Predictions of a model fitted to DFT for materials that may not exist (not simulated directly):

When non-crystalline indium magnesium oxide (Mg/(In+Mg) = 0.47) is calculated with ML-DFT (r2SCAN) (remark: a learned potential made the glass), the zero-frequency dielectric constant is 13.5.

When Sr₂Pt₃O₈ (#166) is calculated with ML-DFT (r2SCAN), the clamped-ion dielectric permittivity ε(∞) is 5.31.

When the YGaO₃–PbSnO₃ heterointerface, coherently strained to (001)-oriented PbSnO₃ is calculated with an ML model of a dielectric-dependent hybrid + spin-orbit coupling (remark: this method failed a lab check), the band offset VBM(YGaO₃) − VBM(PbSnO₃) is -0.64 eV.

We ran ML-DFT (r2SCAN) on a stack with a mixed oxide of carbon (75%) and lutetium (25%) between amorphous SiO₂ and amorphous HfO₂ (remark: a learned potential made the glass; this method failed a lab check; the HfO2 is largely crystalline) and found that its gate threshold voltage shift is -0.460 V.

We ran ML-r2SCAN+rVV10 with HSE06 band edges on LaN(100) with a LiNbO₃(112̄0) overlayer and found that its band offset VBM(LiNbO₃) − VBM(LaN) is -3.58 eV.

We ran ML-r2SCAN+rVV10 on NiAl(110) on top of CuInTe₂(001) (remark: this method failed a lab check) and found that its interfacial work of separation is 1.35 J m-2.

When Mn₇V₅O₁₆ (#14) is calculated with ML-r2SCAN+U and HSE06, the clamped-ion dielectric permittivity ε(∞) is 5.47.

When a (110) slab of NbTc₂N₂ (#194) is calculated with ML-DFT (r2SCAN), the specific surface energy is 2.53 J m-2.

We ran ML-DFT (r2SCAN) on a (110) slab of BaPt₄Al₄ (#137) and found that its electron work function is 3.33 eV.

When MgF₂(110) on top of GaAs(110) is calculated with ML-r2SCAN+rVV10 (remark: this method failed a lab check), the interfacial work of separation is 0.36 J m-2.

We ran ML-r2SCAN+rVV10 on a (011̄2) slab of LaGeCl (#164) and found that its specific surface energy is 0.58 J m-2.

When LuMoGe (Pnma) is calculated with ML-DFT (r2SCAN), the formation energy per atom is -0.56 eV per atom.